Estimated by a model fitted to DFT

silicon ditelluride (10-10)/Nb5Te4 (100) stack by ML-r2SCAN+rVV10 => ideal work of separation 0.66 J/m2
P42/mnm TaO2(110) on P4/mmm FeNi(100) by ML-r2SCAN+rVV10 => ideal work of separation 1.84 J/m2